# A fitted model's guesses for materials that may not exist

We ran ML-r2SCAN+rVV10 with HSE06 band edges on a Ga (010) coating on SrF2 (111) and found that its n-type Schottky barrier height is 3.47 eV.
We ran ML-r2SCAN+rVV10 with HSE06 band edges on antifluorite Rh2P (111) on top of trirutile ZnSb2O6 (100) (remark: this method failed a lab check) and found that its n-type Schottky barrier height is -0.08 eV.